Surrogate-model predictions for real and hypothetical materials (not simulated directly)

[ML-r²SCAN+rVV10] Ba6Bi2SbN [No. 14]: mean electron mass = 0.29 m_e
[ML-r2SCAN] LaSnSe3 [No. 14]: mean electron mass = 1.00 m_e